According to ML-r²SCAN, C₁₈HgSi₁₇W₃₆ (P-6m2, hexagonal) has a formation energy of -0.07 eV/atom.
At the ML-r2SCAN with HSE06's shift level, amorphous Ta41Ge25Ba25Zr9 oxide (remark: a learned potential made the glass; this method failed a lab check) shows an estimated Tauc gap of 5.08 eV.
At the ML-r2SCAN+rVV10 level, the (105) surface plane of La-Rh-Ir compound LaRh₂Ir₂ (I4/mmm, tetragonal) shows a work function of 3.87 eV.
According to ML-r²SCAN, NaSnTe (P-3m1) has a plasma frequency of 0.68 eV.